Output of a DFT surrogate for materials that may not exist (not calculations):

With ML-r²SCAN+rVV10, we obtain for B₀.₇₄N₀.₁₄H₀.₁₂ glass (density 2.139 g/cm³) (remark: a learned potential made the glass) a ΔEf of -0.11 eV per atom.

With ML-DFT-r2SCAN, we obtain for PdAu₅Zn₂(111) surface [Pbam, no. 55] an E_vac − EF of 4.84 eV.